Estimated by a model fitted to DFT

Compound, Theory, Remark, Result
ScPt3(110) (Pm-3m)/copper indium oxide (11-20) (R-3m), ML-predicted r2SCAN+rVV10, this method failed a lab check: work of separation, work of interfacial separation 2.73 J m⁻²
Ru2Si(010) (Pnma)/dysprosium dihydride (110) (Fm-3m), ML-predicted r2SCAN+rVV10, -, work of interfacial separation 2.64 J m⁻²
nickel monosilicide (011) (Pnma)/thallium indium disulfide (0001) (P63/mmc), ML-predicted r2SCAN+rVV10, this method failed a lab check: work of separation, work of interfacial separation 0.51 J m⁻²
PtIn2(111) (Fm-3m)/cadmium selenide (11-20) (P63mc), ML-predicted r2SCAN+rVV10, this method failed a lab check: work of separation, work of interfacial separation 0.78 J m⁻²
TbMg(111) (Pm-3m)/zirconium(0001) (P63/mmc), ML-predicted r2SCAN+rVV10, -, work of interfacial separation 2.41 J m⁻²
lead(100) (Fm-3m)/gallium arsenate (01-12) (P3121), ML-predicted r2SCAN+rVV10, this method failed a lab check: work of separation, work of interfacial separation 0.73 J m⁻²
Fm-3m Co2FeSi(111) on P63/mmc Ru(0001), ML-predicted r2SCAN+rVV10, -, work of interfacial separation 4.69 J m⁻²
LuMg(111) (Pm-3m)/Ti2AlN(0001) (P63/mmc), ML-predicted r2SCAN+rVV10, -, work of interfacial separation 2.84 J m⁻²
titanium trialuminide (112) (I4/mmm)/Pt3Si(10-1) (C2/m), ML-predicted r2SCAN+rVV10, -, work of interfacial separation 3.62 J m⁻²
P63/mmc Nb4AlC3(0001) on Fm-3m VH2(111), ML-predicted r2SCAN+rVV10, -, work of interfacial separation 3.74 J m⁻²
zirconium nitride (100) (Fm-3m)/Na2HgO2(001) (I4/mmm), ML-predicted r2SCAN+rVV10, this method failed a lab check: work of separation, work of interfacial separation 2.89 J m⁻²
VRh3(111) (Pm-3m)/bismuth telluride (0001) (R-3m), ML-predicted r2SCAN+rVV10, this method failed a lab check: work of separation, work of interfacial separation 1.37 J m⁻²
Pm-3m ScPd3(110) on R-3 BiI3(01-12), ML-predicted r2SCAN+rVV10, this method failed a lab check: work of separation, work of interfacial separation 1.8 J m⁻²
tantalum hemicarbide (0001) (P-3m1)/ScRh3(111) (Pm-3m), ML-predicted r2SCAN+rVV10, -, work of interfacial separation 5.34 J m⁻²
barium(110) on top of rutile-structured osmium dioxide (101), ML-predicted r2SCAN+rVV10, "this method has passed no lab check, and failed one on pairs that react", work of separation (WoS) 2.42 J m⁻²
Pm-3m FeRh(110) on Fd-3m YRh2(110), ML-predicted r2SCAN+rVV10, -, work of interfacial separation 3.84 J m⁻²